These calculated values have been blurred a little, so none is exact.

Checked the approximate r2SCAN unrelaxed work of separation for a film of Ni3Nb on amorphous zirconia (remark: a learned potential made the glass) and got about 2.33 J/m².
The unrelaxed work of separation obtained with approximate r2SCAN for a film of PtSb on amorphous alumina (remark: a learned potential made the glass) is 0.3 J/m².
We consider a niobium disulfide contact to monolayer arsenene, for which the approximate r²SCAN+rVV10 unrelaxed work of separation is about 1.2 J/m².
The unrelaxed work of separation that approximate r2SCAN assigns to crystalline Mo3Zn on amorphous ZrO2 with 4.5 O/nm² between them (remark: a learned potential made the glass) is 3.30 J/m².
For an iridium(100) contact to monolayer MoSi2N4, we find the approximate r²SCAN+rVV10 unrelaxed work of separation to be about 1.07 J/m².
Estimated unrelaxed work of separation for a film of crystalline MoTaC2 on amorphous zirconia (remark: a learned potential made the glass) (approximate r2SCAN): 1.50 J/m².
If approximate r²SCAN+rVV10 is used for monolayer ZrS2 on RuAl(110) (remark: the sheet didn't stay whole), the resulting unrelaxed work of separation is 1.9 J/m².
The entry for a film of crystalline TaZr on amorphous hafnium silicate, with 7 O/nm² at the interface (remark: a learned potential made the glass) records the approximate r2SCAN unrelaxed work of separation as 1.77 J/m².
The predicted unrelaxed work of separation for a film of crystalline NiRe on amorphous zirconia, with 2 O/nm² at the interface (remark: a learned potential made the glass), using approximate r2SCAN, is about 2.16 J/m².
With exchange and correlation described by approximate r2SCAN, the unrelaxed work of separation for crystalline Ni3Nb on amorphous Al2O3 with 4.5 O/nm² between them (remark: a learned potential made the glass) is about 2.7 J/m².
In the approximate r2SCAN description of a film of largely disordered Os3Tl on amorphous hafnium oxide (remark: a learned potential made the glass), the unrelaxed work of separation is 1.65 J/m².
Checked the approximate r2SCAN unrelaxed work of separation for a film of TiZn on amorphous zirconia (remark: a learned potential made the glass) and got 2.74 J/m².
